ML estimates for known or invented materials (not first-principles results).

With ML-r²SCAN, we obtain for Li8Ge15Ru15 (space group No. 44) a plasma frequency of 2.29 eV.
With ML-r²SCAN, we obtain for the (110) surface of LaNb2O6 (space group C2/m) a surface energy of 0.81 J/m2.
Calculations on a neutral Zn vacancy in SrZn3Al2 (space group Cmmm) (Zn-rich) with ML-r²SCAN yield a defect formation energy of 0.54 eV.
Calculations on a neutral Ac vacancy in Na2YAcF8 (space group No. 119) (Ac-rich) with ML-r²SCAN yield a defect formation energy of 16.45 eV.
Calculations on Cs3(B12H12)Cl (space group R-3m) with ML-r²SCAN yield a hole mass of 3.6 m_e.
With ML-r²SCAN, we obtain for Eu on 3C-SiC(110) an interface energy of 1.16 J/m².
Calculations on Cr at infinite dilution in titanium (space group No. 194) with ML-r²SCAN yield a heat of solution from its element of 0.58 eV.
With ML-r²SCAN with hybrid band edges, we obtain for the amorphous Al0.8Ca0.2O1.4/InAs interface (remark: a learned potential made the glass; this method failed a lab check) an electron barrier of 3.59 eV.
Calculations on ScIr on top of GaN (10-10) with ML-r²SCAN yield an interface energy of 0.54 J/m².
Calculations on bilayer CrSe2 with ML-r²SCAN+rVV10 (remark: this method failed a lab check) yield a work of separation of 0.441 J/m².
Calculations on amorphous Fe76Zr13B11 with ML-r²SCAN (remark: a learned potential made the glass) yield a density of 7.33 g/cm³.
Calculations on a Sr-for-Ag substitution in AgGaSiS4 (space group No. 82) (in the growth that favours it most) with ML-r²SCAN with HSE06 band edges (remark: further charges may be stable) yield a formation energy with Fermi level in mid gap of 1.59 eV.
Calculations on amorphous Na14As14Se72 with ML-r²SCAN+rVV10 (remark: a learned potential made the glass) yield a formation energy of -0.11 eV/atom.
Calculations on the Fm-3m BaS (100)/Pnma Ca2Si (001) interface with ML-r²SCAN+rVV10 (remark: this method failed a lab check) yield a work of separation of 0.69 J/m².
With ML-r²SCAN+rVV10, we obtain for NaYTe2 (space group No. 166) a shear modulus of 22.2 GPa.
Calculations on Cu2As on top of SiGe (110) with ML-r²SCAN with HSE06 band edges (remark: this method failed a lab check) yield an electron barrier of 0.70 eV.
With ML-r²SCAN+rVV10, we obtain for C18H9BBrF2N3 (space group P-1) a shear modulus of 6.6 GPa.
With ML-r²SCANh, we obtain for Ga2Sc4O9 (space group No. 165) a static permittivity of 17.7.
Calculations on In0.4375Ga0.5625As/In0.75Al0.25As0.5P0.5 on InP(001) with ML-HSE06+SOC (remark: this method failed a lab check) yield an electron barrier from the first layer into the second of 0.39 eV.
Calculations on ScGa on top of BeTe (110) with ML-r²SCAN yield an interface energy of -0.34 J/m².
With ML-r²SCAN, we obtain for LaTe on top of ZnTe (001) an interface energy of -0.29 J/m².
With ML-HSE, we obtain for LaGdSc2Te16As4 (space group P21) an estimated band gap of 0.62 eV.
Calculations on the Al0.3125Ga0.6875As/Al0.4375Ga0.5625As heterojunction, pseudomorphic on GaP(001) with ML-HSE06+SOC (remark: this method failed a lab check) yield a hole barrier from the first layer into the second of 0.08 eV.
Calculations on Ba4NaI2Cl2F6 (space group No. 99) with ML-r²SCAN+rVV10 yield an estimated band gap of 0.37 eV.
With ML-HSE, we obtain for a Zr-for-Lu substitution in ZnLuGaO4 (space group No. 160) (remark: further charges may be stable) a transition level above valence band (+1/0) of 4.04 eV.
Calculations on a neutral N vacancy in BaY2GeN4 (space group No. 63) (N-rich) with ML-r²SCAN yield a defect formation energy of 2.01 eV.
With ML-HSE06+SOC, we obtain for the Hg0.5625Zn0.4375Te/Hg0.625Cd0.375S0.125Te0.875 heterojunction, pseudomorphic on CdTe(001) (remark: this method failed a lab check) a hole barrier from the first layer into the second of 0.06 eV.
With ML-r²SCAN+rVV10, we obtain for the (210) surface plane of Lu2O2Te (space group No. 62) an ionization energy of 4.46 eV.
With ML-r²SCAN+rVV10 with HSE06 band edges, we obtain for a Ba-for-K substitution in K3Al2As3 (space group No. 11) (in the growth that favours it most) (remark: further charges may be stable) a formation energy with Fermi level in mid gap of 0.46 eV.
With ML-GGA-PBEsol, we obtain for Ce10Sc2Al2Co3Ru3 (space group No. 156) an energy of formation of -0.24 eV/atom.
Calculations on a Cr-for-Sn substitution in ordered BeSnAs0.5P1.5 (space group No. 5) with an ML model of the study of a defect (r²SCAN, against HSE06's band edges) (remark: further charges may be stable) yield a defect's formation energy in mid-gap, under the growth that favours it of 1.49 eV.
With ML-r²SCAN with hybrid band edges, we obtain for the amorphous P0.6Sc0.4O2.1/GaN interface (remark: a learned potential made the glass; this method failed a lab check) an electron barrier of 3.78 eV.